Surrogate-model predictions

We ran ML-r2SCAN+rVV10 on Ta2C(0001) with a NbAs(103) overlayer and found that its work of separation per unit area is 3.84 J/m2.
We ran ML-r2SCAN+rVV10 on HgCdO2(11-1) with a TbTe(100) overlayer (remark: this method failed a lab check: work of separation) and found that its work of separation per unit area is 2.22 J/m2.
We ran ML-r2SCAN+rVV10 on CsGeI3(11-20) with a WSe2(0001) overlayer and found that its work of separation per unit area is 0.19 J/m2.
We ran ML-r2SCAN+rVV10 on RuAs2(010) with a CoPt(101) overlayer (remark: this method failed a lab check: work of separation) and found that its work of separation per unit area is 2.55 J/m2.
We ran ML-r2SCAN+rVV10 on BaSiN2(010) with a V2GaC(0001) overlayer (remark: this method failed a lab check: work of separation) and found that its work of separation per unit area is 0.71 J/m2.
We ran ML-r2SCAN+rVV10 on NiSb2(101) with a VIr3(110) overlayer and found that its work of separation per unit area is 2.99 J/m2.
We ran ML-r2SCAN+rVV10 on LaInO3(100) with a Sn(100) overlayer (remark: this method failed a lab check: work of separation) and found that its work of separation per unit area is 0.98 J/m2.
When Pm-3m ScRh3(110) on Pa-3 RuS2(100) is calculated with ML-r2SCAN+rVV10 (remark: this method failed a lab check: work of separation), the work of separation per unit area is 2.64 J/m2.
When TlI(001) with a Bi2Te2S(0001) overlayer is calculated with ML-r2SCAN+rVV10, the work of separation per unit area is 0.26 J/m2.
We ran ML-r2SCAN+rVV10 on R-3m RbLaO2(0001) on P21/m PbTi3O7(001) and found that its work of separation per unit area is 0.58 J/m2.
When BaCl2(001) with a MoB2(10-14) overlayer is calculated with ML-r2SCAN+rVV10 (remark: this method failed a lab check: work of separation), the work of separation per unit area is 0.83 J/m2.
When Mn2Au(001) with a ScRh3(100) overlayer is calculated with ML-r2SCAN+rVV10, the work of separation per unit area is 4.2 J/m2.